formula & space group & theory & result \\
\hline
MgIrF$_6$(0001) slab & P$\bar{3}$1c & ML-DFT (r2SCAN) & filled surface-state position with respect to the VB maximum 0.22 eV \\
Sn$_5$H$_3$IO$_2$ & P2$_1$/c & ML-r²SCAN+rVV10 shifted to the HSE06 gap & optical birefringence at 589 nm 0.6 \\